| Compound | Symmetry | Case | Method | Remark | Result |
|---|---|---|---|---|---|
| film of SiO2 (001) (I-42d) on TaN (100) (Fm-3m), lattice match 2 | - | - | ML-r²SCAN+rVV10 | this method failed a lab check | ideal work of separation 2.2 J m⁻² |
| ScNb2NiAgAs3 | No. 1 | - | ML-r2SCAN | - | shear modulus μ 57 GPa |
| LuYZrWMn4 | R3m | (01-15) surface | ML-r2SCAN | - | surface energy σ 1.7 J m⁻² |
| La3Al4Si2Ge4Ru6 | No. 1 | - | ML-r2SCAN | - | estimated band gap 0.0 eV |
| crystalline MoTiC2 on amorphous Al2O3 | - | - | ML-r2SCAN | a learned potential made the glass | work of separation with slabs frozen at the interface geometry 0.9 J m⁻² |
| InRhS3 | No. 141 | - | ML-r2SCAN | without LO-TO splitting | maximum zone-center phonon frequency (no LO-TO splitting) 386 cm^-1 |
| Y21Hf3Te7C12Se | No. 12 | - | ML-r²SCAN+rVV10 | - | formation energy -1.1 eV/atom |
| ThGe2O6 | Pnma | - | ML-HSE06 | - | optical dielectric constant 4.0 |
| Y2Cr | P-3m1 | (01-12) surface | ML-r2SCAN | - | surface energy σ 1.1 J m⁻² |
| P-3m1 MgBr2(0001) on Fd-3m Si(111), fit 4 | - | - | ML-r²SCAN+rVV10 with HSE06 band edges | - | ΔEv (MgBr2 relative to Si) -2.9 eV |
| non-crystalline La21.4Mg10.5Si8.5O59.6 | - | - | an ML model of a learned potential | - | mass density (ρ) 5.0 g/cm³ |
| Ni5YAl2 | No. 123 | neutral point defect Va_{Al}, aluminum chemical potential at its upper limit | ML-r2SCAN | - | E_f 2.9 eV |
| amorphous Ge45Si21Sb10S24 | - | - | ML-r²SCAN+rVV10 | a learned potential made the glass | Young's modulus 61 GPa |
| non-crystalline GeSiTeS (atomic ratio Ge:Si:Te:S = 14:5:70:11) | - | - | ML-r²SCAN with HSE06's shift | a learned potential made the glass; this method failed a lab check | estimated band gap energy by the Tauc method 0.7 eV |
| Ni2O(O2) | No. 166 | - | ML-r²SCAN+U and HSE06 | - | εs 10 |
| GaGe2Sb | No. 51 | - | ML-PBEsol + SOC | - | intrinsic resistivity at 300 K 38 uOhm cm |